# A fitted model's guesses for materials that may not exist

[ML-HSE06] ZnHf2O5 in Cmcm, O vacancy (remark: further charges may be stable): (+/0) defect level above the top of the valence band = 3.6 eV
[ML-r²SCAN] Mg₈Sc₄Ag₁₅Rh₆ in P2/m, monoclinic: bare plasma frequency ωpl = 3.9 eV
[ML-r²SCAN+U] Li₂GeSiSe₄ in Pnma, orthorhombic: shear modulus G = 14 GPa
[ML-r²SCAN+rVV10 with HSE06 band edges] Ba₄In₂Te₂Se₅ in P4/mbm, tetragonal, point defect N_{Te} (remark: further charges may be stable): (+/0) defect level above the top of the valence band = 0.3 eV
[an ML model of the study of adsorption in HSE06+D4 (starting from r²SCAN+rVV10's structures)] PtRh5 in F-43m, (111) surface: ΔE_ads of S (HSE06-D4) = -2.4 eV
[ML-r²SCAN] ScTa2Ru3 in P4/mmm, (110) surface: γ_surf = 2.3 J m⁻²
[ML-r²SCAN+rVV10] two-layer MnBr₂ slab (remark: this method failed a lab check): separation work = 0.20 J m⁻²
[ML-r²SCAN+rVV10] BaInSiF in P4/nmm, (001) surface: workfunction = 2.5 eV
[ML-r²SCAN+rVV10] amorphous Zr47B53 at 1.827 g/cm³ (remark: a learned potential made the glass): formation energy E_f = -0.4 eV per atom
[ML-r²SCAN+rVV10 with HSE06 band edges] orthorhombic PtGe₂(110) deposited on tetragonal GeO₂(100) (remark: this method failed a lab check): barrier height ΦBn = -0.1 eV
[ML-r²SCAN+rVV10] Rb2AcNpSe4 in P2/m: ΔEf = -1.9 eV per atom
[ML-HSE06] NiCr₂O₄ (nickel chromite) in Ima2, orthorhombic: ε∞ = 4.7
[ML-r²SCAN] crystalline VN on a-HfO₂, with 2 O/nm² at the interface (remark: a learned potential made the glass; this method failed a lab check): effective workfunction Φ_eff = 4.8 eV
[an ML model of a dielectric-dependent hybrid with spin–orbit coupling] Ba0.5Ca0.5HfO3/SrHfO3 on LaAl0.25In0.75O3(001) (remark: this method failed a lab check): valence-band offset (first layer minus the second layer) = 0.0 eV
[ML-r²SCAN] NiAl2O4 in C2: εs = 9
[ML-PBE0] Li₂Y₂ScAlAs₂N₈ in P4̄, tetragonal: ΔEf = -0.9 eV per atom